Ba$_{3}$V$_{2}$As$_{3}$Cl$_{3}$O$_{12}$ [Pnma], (100) surface plane, from the bulk band edges; ML-r2SCAN; ionization potential: 5.1 eV
Pb$_{3}$TeO$_{6}$ [C2/c]; ML-r2SCAN+rVV10; predicted E$_{gap}$: 2.5 eV
TlScHfSe$_{4}$ [Pnma], (010) surface plane; an ML model of the study of adsorption in HSE06+D4 (starting from r2SCAN's structures); HSE06-D4 adsorption energy of CO: -0.6 eV
Zn7Ga7Mo8O31 [R3m]; ML-r2SCAN+U; hole mass: 11 m₀